Surrogate-model predictions

surrogate r²SCAN+rVV10 run on trigonal SrMg2Bi2(0001)/tetragonal Pb2ZrTiO6(110) [perovskite (100)] interface finished: work of separation = 1.25 J/m²
surrogate r²SCAN+rVV10 run on B2 ErMg(100)/bcc K(110) interface finished: work of separation = 0.72 J/m²
surrogate r²SCAN+rVV10 run on tetragonal Ir3Si(001)/cubic PrN(100) interface (remark: this method failed a lab check: work of separation) finished: work of separation = 2.96 J/m²
surrogate r²SCAN+rVV10 run on cubic PtSn2(111)/rhombohedral SrZrN2(10-14) interface (remark: this method failed a lab check: work of separation) finished: work of separation = 0.91 J/m²